The ML-estimated C11 of Cs3ZnF5 equals 27.4 GPa.